Approximate values from a learned model for materials that may not exist (not calculations)

With ML-r²SCAN+rVV10, we obtain for Pb(001) on SnO2(101) (rutile structure) (remark: this method failed a lab check) a reversible work per unit area to separate the interface into two free surfaces of 1.05 J m⁻².
Calculations on the Ta₃N₅(011)/Ag(001) interface with ML-r²SCAN+rVV10 (remark: this method failed a lab check) yield a reversible work per unit area to separate the interface into two free surfaces of 1.02 J m⁻².